{"formula": "Sn₈H₁₉C₄NO₆", "sg": "P2₁/c, No. 14", "xc": "ML-r2SCAN+rVV10", "vibrational free energy (50 K) [meV/atom]": 174.5}